Values estimated by a neural network for real and hypothetical materials (not calculations).

Within ML-r²SCAN, a neutral Al vacancy in PaOsAl2 (P21/m) (Al-rich) is found to have a defect formation energy of 2.24 eV.
Within ML-r²SCAN, Ba$_{4}$Sr(O$_{2}$)$_{5}$ (#87) is found to have a hole mass of 3.20 m_e.
Hf3BeB5 (Imma) was studied in ML-r²SCAN, where its resistivity at 300 K equals 10.1 μΩ cm.
Interstitial H in ZnAlAsS (Pmm2) (in the growth that favours it most) was studied in ML-r²SCAN with HSE06 band edges (remark: further charges may be stable), where its formation energy with Fermi level in mid gap equals 1.73 eV.
Within ML-HSE06 + SOC, the Al$_{0.0625}$Ga$_{0.9375}$As$_{0.6875}$P$_{0.3125}$–Si$_{0.53125}$Ge$_{0.46875}$ heterointerface, (001) orientation, at the in-plane lattice constant of GaAs (remark: this method failed a lab check) is found to have a hole barrier from the first layer into the second of -0.30 eV.
Within ML-r²SCAN, KPb2(PO4)3 (Pc) is found to have an energy of formation of -1.97 eV per atom.
Within ML-r²SCAN, a film of crystalline PdAlC$_{2}$ on Al$_{2}$O$_{3}$, interfacial oxygen 7 nm⁻² (remark: a learned potential made the glass) is found to have a unrelaxed work of separation of 2.21 J/m².
LiCo$_{4}$P$_{12}$ (#5) was studied in ML-rev-vdW-DF2, where its estimated band gap equals 0.00 eV.
CaMoO4 (I41/a) was studied in ML-r²SCAN, where its hole mass equals 3.5 m_e.
BaAg$_{2}$PbS$_{3}$ (#14) was studied in ML-r²SCAN+rVV10, where its energy of formation equals -0.94 eV per atom.
Within ML-HSE, the (110) face of Sr$_{2}$ZnSeO$_{6}$ (#225) (from the bulk band edges) is found to have an ionization potential of 7.63 eV.
Zn(0001) bonded to β-gallia-type Ga$_{2}$O$_{3}$(100) was studied in ML-r²SCAN+rVV10 with HSE06 band edges, where its electron barrier equals 0.41 eV.
ErS (Fm-3m) was studied in ML-r²SCAN (remark: 4f levels left out), where its estimated band gap equals 0.00 eV.
Within ML-r²SCAN, SrSi on top of β-Ga$_{2}$O$_{3}$($\bar{2}$01) is found to have an interface energy of -3.72 J/m².
Within ML-r²SCAN, Zn$_{2}$Ti$_{2}$SnO$_{7}$ (#63) (remark: without LO-TO splitting) is found to have a top optical phonon of 852 cm⁻¹.
Within ML-r²SCAN, the (01$\bar{1}$1) face of ZrCuAgZn (#143) is found to have an adsorption energy of H by r2SCAN of -0.81 eV.
Within ML-r²SCAN+rVV10, a film of MgS(100) on ThTe(110) (remark: this method failed a lab check) is found to have a work of separation of 0.90 J/m².
Ho and Si on each other's sites in Nd4HoSi3Se8 (R-3m) (charge: 0) was studied in ML-r²SCAN+rVV10, where its energy to exchange two nearby atoms equals 1.68 eV.
Within ML-r²SCAN with HSE06 band edges, PdCu on ZnS(001) (remark: this method failed a lab check) is found to have an electron barrier of 1.61 eV.
Within ML-r²SCAN+rVV10, amorphous In68Zn21Al11 oxide (remark: a learned potential made the glass) is found to have a formation energy of -1.90 eV/atom.
The (116) surface of LiRh4In3 (I4/mmm) was studied in ML-r²SCAN, where its work function equals 4.34 eV.
a-Ge$_{20}$Si$_{17}$As$_{35}$Se$_{28}$ (at.%) was studied in ML-r²SCAN with HSE06's shift (remark: a learned potential made the glass; this method failed a lab check), where its estimated Tauc gap equals 1.04 eV.
Within ML-HSE06 + SOC, Ge0.875Sn0.125/Si0.90625Ge0.09375 on Si0.875Sn0.125(110) (remark: this method failed a lab check) is found to have a hole barrier from the first layer into the second of 0.96 eV.
Within ML-HSE, AlInPd$_{2}$F$_{10}$ (#8) is found to have an electronic permittivity of 2.52.